Estimates, from a fitted model

For each compound: ML-estimated highest phonon frequency [cm⁻¹]; ML-estimated elastic modulus [GPa]; ML-estimated enthalpy of formation [eV/atom]
KRbSi2Au, 498 33 -0.23
Rb2ZnBr6, 231 14 -1.37
Cs2Br3, 133 13 -1.80
NaHgAs, 194 43 -0.30
AlGeTe, 402 49 -0.43
Ba2NbO4, 609 120 -3.11
B2Se3 (space group P2_12_12_1), 895 30 -0.23
RbNb0.2Ta0.8O3, 795 160 -2.86
YMoO4, 800 180 -2.89
Na2CdBr4, 193 21 -1.53
K2PtO2, 534 79 -1.27
Sc0.29Ga0.71N, 716 220 -1.04
TiO0.099B0.891, 781 400 -1.08
Rb1.7Cs0.3ReH6, 1833 20 -0.22
Ag2IrCl6, 342 21 -0.61
Hg2Re2O7, 750 150 -1.29
CuBiSe2, 190 50 -0.31
SrSiIn2Rh2O9, 885 140 -2.05
AgSbP2Se6, 452 33 -0.19
CaMn, 221 44 0.02
Ca0.9Sr0.1CuO2, 596 160 -2.01
Gd2WO6 (space group C2/c), 852 160 -3.23
CaSn2, 187 56 -0.51